Estimated by a model fitted to DFT

With ML-estimated HSE06, we obtain for B on the Si sublattice next to one As atom in place of a host Si atom in diamond cubic Si (Fd-3m) a pair binding energy (As_Si(+1) + B_Si(-1) → As_Si–B_Si(0)) of 0.37 eV.
Calculations on the K_i defect and one N atom in place of a host O atom on neighbouring sites in wurtzite ZnO with estimated HSE06 yield a binding energy with pair and constituents neutral of 1.82 eV.
Calculations on the Na_Al-N_i pair in wurtzite AlN (P63mc) with estimated HSE06 yield a neutral binding energy of 3.25 eV.
With surrogate HSE06, we obtain for the Sn_Al-Mn_i pair in α-Al2O3 a charge-conserving binding energy for Sn_Al(-1) + Mn_i(-1) → Sn_Al–Mn_i(-2) of 0.59 eV.